A fitted model's guesses for known or invented materials (not simulated directly)

crystal & space group & method & result \\
\hline
EuMn2P2 & I4/mmm & ML-r²SCAN and HSE06 & electronic permittivity 12.2 \\
CdZnTe2 (110) contacted by HfNi2Ga & - & ML-r²SCAN & interface energy 0.61 J/m² \\